Estimated by a model fitted to DFT

ML-r2SCAN+rVV10 predicts that PtSn(10-10) on a CoAsS(010) substrate (remark: this method failed a lab check: work of separation) has a work of separation of 0.93 J/m².